Estimated by a model fitted to DFT

compound & functional & remark & result \\
\hline
Pm-3m HfIr3(100) on Pnma NiGe(011) & ML-estimated r2SCAN+rVV10 & - & work per unit area to separate the interface into two free surfaces 4.06 J/m² \\
I-4 Ni3P(110) on R-3m RbErS2(10-14) & ML-estimated r2SCAN+rVV10 & this method failed a lab check: work of separation & work per unit area to separate the interface into two free surfaces 0.93 J/m² \\
hexagonal Ru₇B₃(112̄0) deposited on cubic ErAuSn(110) & ML-estimated r2SCAN+rVV10 & this method failed a lab check: work of separation & work per unit area to separate the interface into two free surfaces 3.46 J/m² \\
cubic Nb(111) deposited on orthorhombic LaRh(001) & ML-estimated r2SCAN+rVV10 & - & work per unit area to separate the interface into two free surfaces 3.08 J/m² \\
cubic YbIn(100) deposited on cubic ZnTe(100) & ML-estimated r2SCAN+rVV10 & this method failed a lab check: work of separation & work per unit area to separate the interface into two free surfaces 1.57 J/m² \\
tetragonal Zr₂Ni(110) deposited on hexagonal YCu₅(112̄1) & ML-estimated r2SCAN+rVV10 & - & work per unit area to separate the interface into two free surfaces 3.21 J/m² \\
CuAu(101) coating on WO₂(111) (tugarinovite type) & ML-estimated r2SCAN+rVV10 & this method has passed no lab check, and failed one on pairs that react & reversible work per unit area to separate the interface into two free surfaces 1.95 J/m² \\
Pd(001) coating on TiO2-terminated BaTiO₃(001) (cubic perovskite type) & ML-estimated r2SCAN+rVV10 & this method failed a lab check: a work of adhesion's change between two substrates & reversible work per unit area to separate the interface into two free surfaces 1.54 J/m² \\
R-3m UO2F2(0001) on R-3m Cs2O(0001) & ML-estimated r2SCAN+rVV10 & - & work per unit area to separate the interface into two free surfaces 0.77 J/m² \\
orthorhombic MoO₃(100) deposited on rhombohedral Bi₂Te₂Se(0001) & ML-estimated r2SCAN+rVV10 & - & work per unit area to separate the interface into two free surfaces 0.25 J/m² \\
P-62m Pt2Ge(10-11) on P-3m1 CaI2(0001) & ML-estimated r2SCAN+rVV10 & this method failed a lab check: work of separation & work per unit area to separate the interface into two free surfaces 0.45 J/m² \\
cubic CoSi₂(111) deposited on orthorhombic CuSe₂(101) & ML-estimated r2SCAN+rVV10 & - & work per unit area to separate the interface into two free surfaces 1.33 J/m² \\